Within ML-DD-RSH-CAM, S on C's site in CH3NdO7S in P41 (remark: further charges may be stable; 4f levels left out) is found to have an ε(−/0) − Ev of 6.86 eV.
Within ML-r2SCAN with HSE06 band edges, the F vacancy in YOF (yttrium oxide fluoride) in P2_1/c (remark: further charges may be stable) is found to have an ε(−/0) − Ev of 5.37 eV.
K on Ba's site in Ba2SnO4 in P21/c was studied in ML-DD-RSH-CAM (remark: further charges may be stable), where its ε(−/0) − Ev equals 2.12 eV.
Al on Mg's site in AgMgAsO4 in I-4 was studied in ML-HSE06 (remark: further charges may be stable), where its ε(−/0) − Ev equals 3.41 eV.
Within ML-r2SCAN with HSE06 band edges, a substitutional N impurity at the O site in O12TeY6 in R-3 (remark: further charges may be stable) is found to have an ε(−/0) − Ev of 2.11 eV.
Cd vacancy in Cd3O2(SO4) in P-1 was studied in ML-DD-RSH-CAM (remark: further charges may be stable), where its ε(−/0) − Ev equals 2.50 eV.
Within ML-HSE06, a substitutional Li impurity at the Cd site in hexagonal cesium cadmium tribromide (remark: further charges may be stable) is found to have an ε(−/0) − Ev of 0.67 eV.
Within ML-r2SCAN with HSE06 band edges, a substitutional Sb impurity at the Se site in Cu3PSe4 (copper selenophosphate) in I-42m (remark: further charges may be stable) is found to have an ε(−/0) − Ev of 0.27 eV.
Within ML-HSE06, a substitutional Zr impurity at the Ti site in CaO5Ti2 in Pbam (remark: further charges may be stable) is found to have an ε(−/0) − Ev of 4.37 eV.
S on the Tl site in BS3Tl3 in P2_1/m was studied in ML-r2SCAN+rVV10 with HSE06 band edges (remark: further charges may be stable), where its ε(−/0) − Ev equals 0.63 eV.
Within ML-HSE06, a substitutional N impurity at the O site in BBrO3Pb2 in P321 (remark: further charges may be stable) is found to have an ε(−/0) − Ev of 1.53 eV.
Within ML-r2SCAN with HSE06 band edges, a substitutional Li impurity at the Sr site in BFN2Sr2 in Pnma (remark: further charges may be stable) is found to have an ε(−/0) − Ev of 0.79 eV.
A substitutional Zn impurity at the Cu site in CuSScSe in P3m1 was studied in ML-HSE06 (remark: further charges may be stable), where its ε(−/0) − Ev equals 1.73 eV.
Within ML-HSE06, the Ta vacancy in orthorhombic calcium bismuth tantalate (remark: further charges may be stable) is found to have an ε(−/0) − Ev of 1.34 eV.
A substitutional Ni impurity at the Hf site in Hf2S6Te in C2/m was studied in ML-r2SCAN+rVV10 with HSE06 band edges (remark: further charges may be stable), where its ε(−/0) − Ev equals 0.50 eV.
O on F's site in MgGaF5 in C2221 was studied in ML-r2SCAN with HSE06 band edges (remark: further charges may be stable), where its ε(−/0) − Ev equals 4.41 eV.
Within ML-r2SCAN with HSE06 band edges, a substitutional Pb impurity at the Bi site in Bi2Ge3O9 in P6_3/m (remark: further charges may be stable) is found to have an ε(−/0) − Ev of 1.22 eV.
Within ML-HSE06, the W vacancy in Li2O22W7Y4 in P3 (remark: further charges may be stable) is found to have an ε(−/0) − Ev of 1.20 eV.
Within ML-DD-RSH-CAM, a substitutional Al impurity at the Ge site in CaGeSr in P4/nmm (remark: further charges may be stable) is found to have an ε(−/0) − Ev of 0.49 eV.
Within ML-DD-RSH-CAM, N on O's site in BaCO3 in Pnma (remark: further charges may be stable) is found to have an ε(−/0) − Ev of 5.22 eV.
A substitutional N impurity at the O site in In2O5Sr2 in Ima2 was studied in ML-HSE06 (remark: further charges may be stable), where its ε(−/0) − Ev equals 1.10 eV.
The Si vacancy in Be4FeSi in F-43m was studied in ML-r2SCAN with HSE06 band edges (remark: further charges may be stable), where its ε(−/0) − Ev equals 0.31 eV.
A substitutional C impurity at the P site in In2P2Sr in P6_3/mmc was studied in ML-r2SCAN+rVV10 with HSE06 band edges (remark: further charges may be stable), where its ε(−/0) − Ev equals 0.00 eV.
The F vacancy in AcBa2F3O2 in P4/nmm was studied in ML-r2SCAN with HSE06 band edges (remark: further charges may be stable), where its ε(−/0) − Ev equals 4.32 eV.